Machine-learning estimates, not calculations

formula, symmetry, system, functional, remark, result
cubic Sc2O3, Ia-3, substitutional C on the O site and one C atom in place of a host O atom side by side, surrogate HSE06, shallow levels aren't counted, transition level for -2/-4 relative to the VBM 5.02 eV
ZrO2, P42/nmc, "migration of interstitial calcium, tetragonal, charge +2", surrogate r2SCAN, -, rate-limiting migration barrier 1.96 eV
antiferrodistortive SrTiO3, -, Ag on Ti's site next to a vacancy of O, estimated HSE06, shallow levels aren't counted, +1/0 charge-state transition energy above the VBM 1.23 eV
4H-SiC, P63mc, Li interstitial paired with a N interstitial, ML-estimated HSE06, -, "binding energy, neutral complex from neutral partners 3.03 eV"
α-quartz SiO2, -, Sr_Si substitutional defect in the first coordination shell of a single Sn atom replacing Si, surrogate HSE06, shallow levels aren't counted, "-1/-2 level, VBM-referenced 3.48 eV"
bulk hexagonal BN, -, 1NN complex of one F atom in an interstitial position with substitutional B on the N site, surrogate HSE06, shallow levels aren't counted, ε(0/-1) above the valence band maximum 2.79 eV
BeO, P63mc, "Nb on the Be site paired with a Be vacancy in charge state -2, wurtzite", ML-estimated r2SCAN, -, kinetic barrier to long-range diffusion 2.86 eV
wurtzite GaN, -, single N vacancy with Mo on the Ga sublattice as its nearest neighbour, ML-estimated HSE06, -, binding energy at E_F = the valence band's top -1.99 eV
Si2N2O, Cmc21, Y on Si's site next to interstitial Be, surrogate HSE06, -, binding energy (positive if they attract) (Y_Si(-1) + Be_i(0) → Y_Si–Be_i(-1)) 0.64 eV
C, Fd-3m, "+2 state of Fe interstitial, diamond-cubic", ML-predicted r2SCAN, -, diffusion barrier 2.76 eV
rhombohedral LaAlO3, -, substitutional Ge on the Al site directly beside the Mo_Al substitutional defect, ML-estimated HSE06, -, binding energy (Fermi level at the valence band's top) -0.36 eV
silicon, -, complex of Pd substituting for Si and the Si_i defect at nearest-neighbour separation, ML-estimated HSE06, shallow levels aren't counted, thermodynamic charge transition level (0/-1) from the valence band 0.96 eV
alpha-Al2O3, R-3c, interstitial Cu atom next to a vacancy on the O sublattice, ML-HSE06, -, "energy lowering upon pairing, v_O(-2) + Cu_i(-1) → v_O–Cu_i(-3) 2.46 eV"
anatase TiO2, I41/amd, Hf on Ti's site next to Te on O's site, ML-predicted HSE06, shallow levels aren't counted, transition level above valence band (+8/+6) 1.01 eV
SnO2, -, "Nb on interstitial sites, q = +4, rutile", ML-predicted r2SCAN, -, migration enthalpy 1.17 eV
C54 TiSi2, -, Mg_Ti bound to a nearest-neighbour Ti vacancy, surrogate r2SCAN, -, migration barrier 3.77 eV